Surrogate-model predictions

monoclinic HfO2, C on the Hf sublattice immediately neighbouring an extra Co atom between lattice sites / ML-estimated HSE06 (remark: shallow levels aren't counted) / 0/-1 charge-state transition energy above the VBM: 3.76 eV